At the ML-r²SCAN level, Mg₂AlTaN₄ (Pc, No. 7) shows a mean lattice thermal conductivity with one isotope of each element at 300 K by the Boltzmann equation in r2SCAN of 44 W/(m K). At the ML-r2SCAN+rVV10 level, SeS (Pnma) shows a mean lattice thermal conductivity with one isotope of each element at 300 K by the Boltzmann equation in r2SCAN of 1.85 W/(m K). At the ML-r²SCAN level, CuNb(PO4)2 (P21/m) (at 300 K) shows an isotopically pure lattice thermal conductivity of 3.4 W/(m K). At the ML-r²SCAN level, K₂LiBO₃ (C2, No. 5) (temp. 300 K) shows an isotopically pure lattice thermal conductivity of 1.15 W/(m K). At the ML-r²SCAN level, ordered Hf₀.₂₅Ti₀.₇₅O₂ (P1̄, No. 2) (temp. 300 K) shows an isotopically pure lattice thermal conductivity of 3.9 W/(m K). At the ML-r²SCAN level, AgBO₂ (R3̄m, No. 166) (temp. 300 K) shows an isotopically pure lattice thermal conductivity of 7.2 W/(m K). According to ML-r2SCAN+rVV10, Rb₂Sn₂O₃ (I2₁3, No. 199) has a mean lattice thermal conductivity with one isotope of each element at 300 K by the Boltzmann equation in r2SCAN of 1.36 W/(m K). According to ML-r2SCAN+rVV10, BiGaAl₂Se₆ (C2/c, No. 15) has a mean lattice thermal conductivity with one isotope of each element at 300 K by the Boltzmann equation in r2SCAN of 0.81 W/(m K). At the ML-r2SCAN+rVV10 level, RbAuCl4 (C2/c) (at 300 K) shows an isotopically pure lattice thermal conductivity of 0.50 W/(m K). At the ML-r2SCAN+rVV10 level, MnBi6Se4S6 (R-3m) (at 300 K) shows an isotopically pure lattice thermal conductivity of 1.70 W/(m K). According to ML-r²SCAN, Na₂TiO₃ (Cmc2₁, No. 36) (temp. 300 K) has an isotopically pure lattice thermal conductivity of 6.3 W/(m K). At the ML-r²SCAN level, C₁₄H₈Cd₃N₁₀S₆ (P1̄, No. 2) (temperature: 300) shows a mean lattice thermal conductivity with one isotope of each element at 300 K by the Boltzmann equation in r2SCAN of 0.83 W/(m K).